Estimates, from a fitted model

# ML-estimated bandgap [electronvolts]; ML-estimated bulk modulus B [GPa]
Rb2AsS3, 2.71 15.1
B0.25C0.75N, 4.76 63
NaZn0.8Mg0.2N, 1.72 77
ZrAlCdInO6, 4.02 165
Ag3SeCl, 0.97 47.0
La2MnTiS5.82Se0.18, 0.81 72
Y2Se3, 2.22 55
Al2Si0.9Ge0.1S, 1.76 73
Ba2As2O7, 4.81 52
Fe0.91Co0.09BiSeS, 0.46 46.6
Fd-3m CsZr0.94W1.06O6, 3.66 94
Nb0.1Ta6.9Sm3O19 (P63/m, hexagonal), 3.21 170
Li5AlTe4, 2.90 26.8
LaZnSe2ClO6, 4.88 51
Sn0.94TePb0.06, 0.18 39.0
Sr2AlPS5, 3.17 45.6
Cr4Pb7Se13, 0.42 48.7
LiYS2, 3.60 50.0
Ge2O3, 3.73 37.2
CaMo6O12, 0.72 186
Gd3NiInS7, 1.83 66
Ho2SrTe4 (Pnma, orthorhombic), 1.49 42.8
Ba2TbNbCO7, 3.54 104
Li2Be0.5Zn0.5Sn3S8, 2.18 46.3